In place of calculations or measurements, all entries below give a machine-learned model's estimate of what the named method would yield. Some random noise has been added.

If you need the neutral complex binding energy for Co at a site normally held by Cd next to As at a site normally held by Te in zinc-blende CdTe, ML-HSE06 gives about 1.6 eV.
The ML-r2SCAN number for the dopant segregation energy (positive if the dopant prefers the semiconductor interior to every interface site) of an extra Co atom between lattice sites at an interface site in the amorphous Tb2O3/Si(001) stack (remark: an idealized interface; a learned potential made the glass) is about -1.5 eV.
System: the O vacancy and Bi on the Zr sublattice on neighbouring sites in Hf0.5Zr0.5O2 in hafnia's polar orthorhombic form, with Hf and Zr in alternate (001) planes; functional: ML-HSE06; pair binding strength (energy by which the neutral pair lies below its separate neutral constituents): about 1.83 eV.
If you need the defect binding energy (pair and separate parts all uncharged, positive means bound) for B at an interstitial site in the first coordination shell of an extra Zn atom between lattice sites in fluorite CeO2, ML-HSE06 gives 0.0 eV.
Estimated segregation energy (negative when the best interface site is more stable than a site inside the semiconductor) for interstitial Na placed at the PtGe-on-Si(001) interface (remark: an idealized interface) (ML-r2SCAN): about -1.2 eV.
This section concerns an extra H atom between lattice sites held at the dopant-decorated vacancy PV in germanium (remark: all defects neutral), whose stepwise interstitial binding energy in ML-HSE06 is 2.0 eV.
Evaluating the defect binding energy (pair and separate parts all uncharged, positive means bound) for a pair of adjacent defects in SiGe, ordered as zinc blende (the real alloy is random) comprising Mg occupying one Si site and substitutional Y on the Ge site with ML-HSE06 gives 2.1 eV.
Next is InP (F-43m) containing the Cr interstitial and the Re_In substitutional defect as nearest neighbours (remark: all defects neutral), where ML-HSE06 puts the defect-pair binding energy at 1.47 eV.
If ML-r2SCAN is used for Mg on the Si sublattice at the Si(111) face beneath a layer of NbGe2 (remark: an idealized interface), the resulting interface segregation energy is about -2.8 eV.
Using ML-r2SCAN, we find that the interface segregation energy (referenced to the dopant inside the semiconductor, negative if the best interface site attracts it) for the In_Ge substitutional defect at the boundary between Ge(001) and a film of amorphous TiO2 (remark: an idealized interface; a learned potential made the glass) is -0.54 eV.
For the interfacial work of separation for the Pd(001)/rock salt-type TiN(001) boundary decorated with Ti at an areal density of 8.4 nm^-2 (remark: this method has passed no lab check, and failed one on pairs that react), the ML-r2SCAN+rVV10 value is 3.2 J/m².
Density functional theory with ML-r2SCAN+rVV10 puts the relaxed separation work (lower of the values for leaving the impurity on the film or on the substrate) for Pb(001)/lithium niobate-type LiNbO3(11-20) with O at a coverage of 1/4 ML between film and substrate (remark: this method failed a lab check: a work of adhesion's change between two substrates) at about 0.8 J/m2.
With exchange and correlation described by ML-HSE06, the pairing energy (isolated neutral defects minus neutral pair, positive if bound) for substitutional W on the Ge site directly beside P substituting for Ge in SiGe, ordered as zinc blende (the real alloy is random) is 1.1 eV.
